| Compound | Space group | System | Method | κL along c [W/(m K)] |
|---|---|---|---|---|
| Rb2FeO3 | No. 64 | T = 300 K | ML-r2SCAN+U | 1.2 |
| Sr3Ge4P6 | No. 15 | T = 300 K | ML-r2SCAN+rVV10 | 2.0 |
| KSrBP2O8 | Cc | at 300 K | ML-r2SCAN | 1.4 |
| GaAl2Se3 | C2/m | at 300 K | ML-r2SCAN+rVV10 | 2.4 |
| As2Ge3 | No. 169 | T = 300 K | ML-r2SCAN+rVV10 | 10 |
| CsRbH2SeSO6 | No. 6 | T = 300 K | ML-r2SCAN | 0.6 |
| K2Rb2Ho2Tl2Se7 | No. 43 | T = 300 K | ML-r2SCAN+rVV10 | 0.5 |
| AlBiAs2 | I-42d | at 300 K | ML-r2SCAN+rVV10 | 2.2 |
| BaSr3Tc4P8O32 | No. 148 | T = 300 K | ML-r2SCAN+U | 1.4 |
| Li2Ca11TiCuO15 | No. 87 | T = 300 K | ML-r2SCAN | 4 |
| BaCaTe2 | R-3m | at 300 K | ML-r2SCAN+rVV10 | 5 |
| ZnAg2SnTe2S2 | No. 1 | T = 300 K | ML-r2SCAN+rVV10 | 0.8 |
| VTcN4H4 | No. 51 | T = 300 K | ML-r2SCAN | 12 |
| Ni7GeP8N17 | P21/c | at 300 K | ML-r2SCAN | 10 |
| Ca3AsP | P21/c | at 300 K | ML-r2SCAN+rVV10 | 2.2 |
| Sc4P6S13 | No. 4 | T = 300 K | ML-r2SCAN+rVV10 | 1.4 |